Estimates only: a machine-learned model predicted what each named method would give, and no value below is a calculation or measurement. Some random noise has been added.

Question: For Se substituting for Si in the first coordination shell of Sc substituting for Ge in SiGe, ordered as zinc blende (the real alloy is random), what is the pair binding energy (neutral charge states, negative if unbound) in ML-estimated HSE06? Answer: 2.4 eV.
Note on the Nb(110)/Ta-ended CuAl2-type Ta2B(001) junction incorporating N at 4.5 atoms per nm² (remark: this method has passed no lab check, and failed one on pairs that react): relaxed work of adhesion with ML-estimated r2SCAN+rVV10 is 4.55 J/m².
The ML-estimated r2SCAN+rVV10 prediction for the impurity-modified work of separation of Ta(110) on wurtzite-type AlN(11-20) with a sheet density of 8.7e14 B atoms per cm² trapped beneath the film (remark: this method failed its lab check) is about 3.1 J/m2.
Based on ML-estimated HSE06, the pairing energy (isolated neutral defects minus neutral pair, positive if bound) for substitutional Cd on the Ge site immediately neighbouring Zn on a host lattice site in germanium is estimated at 0.9 eV.
Entry for the nearest-neighbour configuration of one As atom in place of a host Si atom and S substituting for N in Si3N4: ML-estimated HSE06 binding energy (cost of moving the two defects far apart, all species neutral) = about 1.63 eV.
Note that the ML-estimated r2SCAN dopant segregation energy (positive if the dopant prefers the semiconductor interior to every interface site) for interstitial Ni at the interface of Si(110) with an overlayer of VPt2 (remark: an idealized interface) is about -1.77 eV.
If ML-estimated HSE06 is used for the nearest-neighbour pair of interstitial Zn and Br on the Te sublattice in ZnTe (F-43m) (remark: all defects neutral), the resulting pairwise binding energy is about 0.2 eV.
We consider an interstitial Mo atom at the plane of contact between Pd and Si(111) (remark: an idealized interface), for which the ML-estimated r2SCAN interfacial dopant segregation energy is about -1.6 eV.
ML-estimated HSE06 puts the trap binding energy (last interstitial only, all species neutral, positive if trapped) for the Ru interstitial trapped by a vacancy whose nearest neighbours include four In in Si at 1.8 eV.
The full dissociation energy (cost of separating the cluster into a vacancy and individual dopants, all neutral) obtained with ML-estimated HSE06 for the Bi3SeV cluster in germanium is 7.0 eV.
